A fitted model's guesses for real and hypothetical materials (not simulated directly):

With ML-r²SCAN, we obtain for a Ti3CaO(130) slab [No. 63] a γ_surf of 1.20 J/m².
With ML-r2SCAN+U, we obtain for Ca5Pb9SnSi9O33 [No. 174] an effective hole mass of 5.5 m0.